Surrogate-model predictions

formula  symmetry  system  method  result
beta-Si3N4  P63/m, no. 176  defect pair of a C-on-Si substitution and a C-on-N substitution (C_Si–C_N)  estimated HSE06  binding energy (C_N^{+1} + C_Si^{+1} -> (C_N–C_Si)^{+2}, > 0 is attractive) 2.22 eV
HfO2  Pca21  Re on Hf's site next to Y on Hf's site  surrogate HSE06  binding energy (Re_Hf^{-5} + Y_Hf^{-1} -> (Re_Hf–Y_Hf)^{-6}, > 0 is attractive) -0.46 eV